compound & theory & remark & work per unit area to separate the interface without relaxation [J m⁻²] \\
\hline
a-Al$_2$O$_3$ with a Cd$_3$Ru overlayer & ML-r2SCAN & a learned potential made the glass & 0.56 \\